Surrogate-model predictions

crystal, symmetry, system, functional, result
wurtzite GaN, -, substitutional P on the Ga sublattice diffusing with a Ga vacancy in charge state -3, estimated HSE06, migration energy 3.15 eV
ZnS, -, "+1 state of Te_i, zinc-blende", estimated r2SCAN, migration barrier 0.76 eV
SiGe, F-43m, "interstitial B atom with charge +3, ordered zinc-blende", ML-predicted r2SCAN, migration energy 0.5 eV
Cu2O, -, "Mo on interstitial sites, q = +3, cuprite", surrogate r2SCAN, kinetic barrier to long-range diffusion 0.91 eV
TaN, P-6m2, "As migration by the vacancy mechanism, WC-type, on Ta's site, paired with a vacancy of Ta", surrogate r2SCAN, hopping barrier for long-range diffusion 3.21 eV
GeO2, P3121, "S(i), q = -2, α-quartz", surrogate r2SCAN, migration enthalpy 0.53 eV
C, -, "-1 state of substitutional Hf on the C sublattice diffusing with a C vacancy, diamond-cubic", surrogate r2SCAN, migration barrier 8.53 eV
Y2O3, Ia-3, "vacancy-mediated S_O (V_O partner) with charge +2, bixbyite", estimated HSE06, migration barrier 1.84 eV
SiC, -, "P on interstitial sites in charge state +2, 4H", ML-r2SCAN, migration barrier 1.87 eV
GaAs, -, "interstitial W, q = +2, zinc-blende", ML-predicted HSE06, diffusion barrier 1.26 eV
ZnO, P63mc, "C migration by the interstitial mechanism, wurtzite, charge -2", estimated HSE06, migration enthalpy 1.63 eV
monoclinic ZrO2, -, substitutional Re on the Zr sublattice diffusing with a Zr vacancy in charge state -1, surrogate r2SCAN, hopping barrier for long-range diffusion 3.29 eV
YF3, Pnma, "interstitial Cu diffusion, orthorhombic, charge +1", estimated r2SCAN, activation energy for migration 1.13 eV
ZrSiO4, I41/amd, "S migration by the interstitial mechanism, zircon-type, charge -2", estimated r2SCAN, migration barrier 0.34 eV
WSe2, -, "interstitially diffusing P in the -1 charge state, bulk 2H", surrogate r2SCAN, kinetic barrier to long-range diffusion 1.23 eV
Al2O3, C2/m, "interstitial Fe atom in the 0 charge state, θ-phase", ML-HSE06, diffusion barrier 0.14 eV
monoclinic HfO2, -, "interstitial Ti atoms, q = 0", surrogate HSE06, migration enthalpy 2.7 eV
ZnSe, F-43m, "substitutional S on the Se sublattice diffusing with a Se vacancy in the -2 charge state, zinc-blende", estimated r2SCAN, rate-limiting migration barrier 2.55 eV
CdTe, F-43m, "interstitial tin diffusion, zinc-blende, charge +4", ML-estimated r2SCAN, migration barrier 1.29 eV
HfZrO4, -, "Cr(i) in charge state +2, ordered ferroelectric", ML-estimated r2SCAN, migration energy 2.26 eV
ZnTe, F-43m, "-2 state of substitutional Sn on the Zn sublattice diffusing with a Zn vacancy, zinc-blende", ML-HSE06, diffusion barrier 1.49 eV
wurtzite BeO, -, interstitial Ti with charge +4, ML-HSE06, hopping barrier for long-range diffusion 2.5 eV
NiSi, Pnma, "La_Ni–V_Ni pair, orthorhombic", ML-estimated r2SCAN, migration energy 2.67 eV
TiO2, -, "interstitial Co in the +2 charge state, rutile", ML-estimated r2SCAN, migration energy 0.75 eV
garnet Y3Al5O12, -, Ga on interstitial sites in the +1 charge state, surrogate HSE06, kinetic barrier to long-range diffusion 0.61 eV
MgO, Fm-3m, "S(i)^-2, rock-salt", ML-predicted r2SCAN, diffusion barrier 1.7 eV
Rh, -, "Br_Rh-V_Rh pair, fcc", ML-r2SCAN, migration barrier 1.45 eV
litharge-type SnO, -, diffusing Sc interstitials carrying total charge +3, surrogate r2SCAN, kinetic barrier to long-range diffusion 0.94 eV
rhombohedral yttrium oxide fluoride, -, "interstitial vanadium diffusion, neutral charge state", ML-estimated DFT-HSE06, migration barrier 1.89 eV
fcc Cu, -, Cu-site Br with an adjacent Cu vacancy, estimated r2SCAN, rate-limiting migration barrier 0.77 eV
LiTaO3, R3c, "mobile interstitial Hf carrying total charge +4, rhombohedral", ML-predicted r2SCAN, hopping barrier for long-range diffusion 2.44 eV
InGaAs2, P-4m2, "molybdenum migration by the interstitial mechanism, ordered zinc-blende, charge +3", ML-predicted HSE06, diffusion barrier 1.33 eV